Surrogate-model predictions.

Q: What does ML-r²SCAN give for ErSi on InGaP2(110)?
A: The energy per unit interface area is -0.45 J/m2.